Surrogate-model predictions

Within ML-HSE06, the Ni-on-La substitution immediately neighbouring Zr on the Al sublattice in rhombohedral LaAlO3 [R-3c] (remark: shallow levels aren't counted) is found to have a +1/0 thermodynamic level (from VBM) of 0.79 eV.
Pt migration by the vacancy mechanism in Si [Fd-3m] (diamond-cubic, on Si's site, paired with a vacancy of Si, charge 0) was studied in estimated r2SCAN, where its migration energy equals 1.4 eV.
Within ML-estimated HSE06, tellurium substituting for oxygen beside a germanium atom occupying a silicon site in α-quartz SiO2 (remark: shallow levels aren't counted) is found to have a +1/0 thermodynamic level (from VBM) of 1.96 eV.
Within ML-predicted HSE06, a complex of I at a site normally held by S and Sc on the W sublattice at nearest-neighbour separation in bulk 2H-WS2 (remark: shallow levels aren't counted) is found to have a transition level above valence band (0/-1) of 0.23 eV.
Within ML-predicted HSE06, hafnium replacing a strontium atom paired with sodium replacing a strontium atom in tetragonal SrTiO3 is found to have a Fermi-level-dependent binding energy at the host's own trapped hole's level of 0.02 eV.
Within ML-predicted HSE06, La on the Zr sublattice and substitutional Lu on the Zr site on neighbouring sites in monoclinic ZrO2 [P21/c] is found to have an association energy for La_Zr(+1) + Lu_Zr(0) → La_Zr–Lu_Zr(+1) of 1.13 eV.
Within ML-HSE06, the V_Hf defect and a vacant Hf site side by side in monoclinic HfO2 [P21/c] (remark: shallow levels aren't counted) is found to have a transition level below conduction band (-3/-4) of 3.43 eV.
A Be interstitial beside Ga substituting for Ge in tetragonal GeO2 was studied in ML-HSE06, where its binding energy with pair and constituents neutral equals 4.59 eV.
The B_C-Mg_Si pair in 4H-SiC [P63mc] was studied in surrogate HSE06 (remark: shallow levels aren't counted), where its energy of the -2/-3 transition above the valence band top equals 2.98 eV.
The P_Ga-V_In pair in InGaZnO4 [P2/m] (an ordered alloy) was studied in ML-HSE06, where its binding energy (positive if they attract) (P_Ga(+2) + v_In(0) → P_Ga–v_In(+2)) equals 0.34 eV.
Zirconium replacing a beryllium atom beside a Nb_Be substitution in wurtzite BeO was studied in ML-HSE06, where its binding energy (attraction positive) for Nb_Be(-1) + Zr_Be(0) → Nb_Be–Zr_Be(-1) equals 2.26 eV.
One Na atom in place of a host Zr atom paired with Y on the Zr sublattice at nearest-neighbour distance in Hf0.5Zr0.5O2 in hafnia's polar orthorhombic form, with Hf and Zr in alternate (001) planes was studied in ML-estimated HSE06, where its binding energy with the Fermi level at the host's own trapped hole's level equals 0.59 eV.
Within ML-predicted r2SCAN, Co hopping via vacancies in TiN [Fm-3m] (rock-salt, on N's site, paired with a vacancy of N) is found to have a migration barrier of 3.52 eV.
Within estimated HSE06, the Ca_F-K_i pair in fluorite CaF2 (remark: shallow levels aren't counted) is found to have a +5/+4 transition level relative to the CBM (downward) of 7.79 eV.
A complex of zinc substituting for aluminum and zirconium at an aluminum site in wurtzite AlN was studied in ML-predicted HSE06 (remark: shallow levels aren't counted), where its +1/0 level relative to the VBM equals 0.4 eV.
In on Ge's site next to Ni on Ge's site in germanium was studied in ML-HSE06, where its binding energy (positive if they attract) (Fermi level at mid-gap) equals 0.34 eV.
Within estimated HSE06, magnesium on the zirconium site paired with a sodium atom occupying a silicon site in zircon (ZrSiO4) is found to have a complex binding energy, Mg_Zr(-2) + Na_Si(0) → Mg_Zr–Na_Si(-2) of 1.04 eV.
Within estimated HSE06, the Na_i-O_i complex in SiGe, ordered as zinc blende (the real alloy is random) is found to have an equilibrium binding energy at the conduction band's bottom of 0.33 eV.
Within ML-predicted HSE06, substitutional As on the In site directly beside an extra F atom between lattice sites in zinc-blende InP is found to have a binding energy for all-neutral constituents of 1.19 eV.
A vacancy on the Mg sublattice paired with one Ge atom in place of a host Mg atom at nearest-neighbour distance in MgO [Fm-3m] was studied in estimated HSE06, where its complex binding energy, Ge_Mg(0) + v_Mg(-2) → Ge_Mg–v_Mg(-2) equals 0.34 eV.
Nb on Ti's site next to interstitial vanadium (V, which isn't a vacancy) in rutile TiO2 [P42/mnm] was studied in surrogate HSE06, where its binding energy for Nb_Ti^1+ + vanadium_i^0 ⇌ (Nb_Ti–vanadium_i)^1+ (energy released on pairing) equals 0.18 eV.
Within ML-estimated HSE06, a nearest-neighbor pair of Li in place of one Ga atom and Hf in place of one Ga atom in wurtzite GaN is found to have a neutral binding energy of 3.36 eV.
As_N with a neighbouring V_N with charge +3 in Si3N4 (β-phase) was studied in estimated r2SCAN, where its energy barrier for diffusion (excluding formation) equals 3.78 eV.
The nearest-neighbour configuration of the C-on-O substitution and interstitial Zn in wurtzite ZnO was studied in ML-estimated HSE06 (remark: shallow levels aren't counted), where its (+2/+1) level measured from the valence band maximum equals 0.71 eV.